# Properties predicted by machine learning for materials that may not exist

## orthorhombic Hf2GeTe2 [Pnma, #62]
ML-HSE06 results
predicted band-gap energy: 0.00 eV

## KAgMnI4 [I-4], (101) surface, from the bulk band edges
ML-HSE06 results
ionization potential: 6.61 eV